Machine-learning estimates, not calculations

We ran estimated r2SCAN+rVV10 on trigonal Ti3O (0001) on body-centered cubic Li (111) and found that its W_sep is 2.4 J m⁻².
We ran estimated r2SCAN+rVV10 on face-centered cubic Pd (100) on tetragonal NbP (001) and found that its W_sep is 4.7 J m⁻².
We ran estimated r2SCAN+rVV10 on D019 Ti3Al (0001) on ζ-Fe2N-type V2C (010) and found that its W_sep is 4.7 J m⁻².
We ran estimated r2SCAN+rVV10 on P63/mmc TaS2(0001) on F-43m InP(110) (remark: this method failed a lab check: work of separation) and found that its W_sep is 0.5 J m⁻².
We ran estimated r2SCAN+rVV10 on Cmcm HfTe5(010) on Im-3m Nb(110) and found that its W_sep is 1.8 J m⁻².
We ran estimated r2SCAN+rVV10 on orthorhombic WP2 (010) on rhombohedral Al2O3 (01-12) (remark: this method failed a lab check: work of separation) and found that its W_sep is 0.7 J m⁻².
When tetragonal Sr2ZnN2 (001) on cubic ZnSe (110) is calculated with estimated r2SCAN+rVV10, the W_sep is 0.9 J m⁻².
When tetragonal CuGaS2 (110) on orthorhombic Rh2S3 (001) is calculated with estimated r2SCAN+rVV10, the W_sep is 0.9 J m⁻².
We ran estimated r2SCAN+rVV10 on tetragonal VNi3 (101) on hexagonal NbAu2 (10-10) and found that its W_sep is 5 J m⁻².
We ran estimated r2SCAN+rVV10 on cubic MgS (100) on cubic La2Hf2O7 (110) and found that its W_sep is 0.9 J m⁻².
We ran estimated r2SCAN+rVV10 on tetragonal TiGa3 (112) on hexagonal TiB2 (0001) and found that its W_sep is 4.2 J m⁻².
We ran estimated r2SCAN+rVV10 on Fm-3m Ir(110) on P63/mmc PdTe(0001) and found that its W_sep is 3.3 J m⁻².
When CsCl-type PrMg (100) on cubic CaO (100) is calculated with estimated r2SCAN+rVV10 (remark: this method failed a lab check: work of separation), the W_sep is 0.7 J m⁻².
We ran estimated r2SCAN+rVV10 on cubic Rb2SnCl6 (110) on monoclinic Cu2SiS3 (010) and found that its W_sep is 0.4 J m⁻².
We ran estimated r2SCAN+rVV10 on Cmcm CaTi2O4(001) on Pm-3m VTc(100) and found that its W_sep is 3.1 J m⁻².
We ran estimated r2SCAN+rVV10 on P63/mmc Cr2AlC(10-10) on Fd-3m LiGa(100) and found that its W_sep is 2 J m⁻².
When face-centered cubic Au (110) on hexagonal TiB2 (10-11) is calculated with estimated r2SCAN+rVV10, the W_sep is 2.9 J m⁻².
We ran estimated r2SCAN+rVV10 on hexagonal Sc5Ge3 (0001) on hexagonal Ti (0001) and found that its W_sep is 3.4 J m⁻².
When trigonal Ta2C (0001) on tetragonal BaSe3 (100) is calculated with estimated r2SCAN+rVV10 (remark: this method failed a lab check: work of separation), the W_sep is 3.8 J m⁻².
We ran estimated r2SCAN+rVV10 on C2221 BaNb2O6(010) on R3m GeTe(11-20) and found that its W_sep is 0.6 J m⁻².
When Pnma FeB(001) on P63/mmc Os(0001) is calculated with estimated r2SCAN+rVV10, the W_sep is 4.5 J m⁻².
When orthorhombic KO (110) on orthorhombic SrSnO3 (001) is calculated with estimated r2SCAN+rVV10, the W_sep is 0.9 J m⁻².
When P21/m MoTe2(001) on Pnma SrCaGe(100) is calculated with estimated r2SCAN+rVV10 (remark: this method failed a lab check: work of separation), the W_sep is 0.8 J m⁻².
We ran estimated r2SCAN+rVV10 on cubic Ir (111) on antifluorite Na2Te (110) (remark: this method failed a lab check: work of separation) and found that its W_sep is 1.4 J m⁻².